Importantly, the ML-estimated thermal conductivity λ of Tb$_3$GdAg$_3$Sb$_2$P$_3$ is 6.9 W/(m K).